Properties predicted by machine learning for materials that may not exist (not first-principles results)

Formula, Method, Remark, Threshold voltage shift ΔVth [V]
amorphous SiO₂/HfO₂ interface modified by an oxide layer of 50 at.% Th and 50 at.% Ti on a cation basis, ML-DFT-r2SCAN, a learned potential made the glass; this method failed a lab check; the HfO2 is largely crystalline, -0.218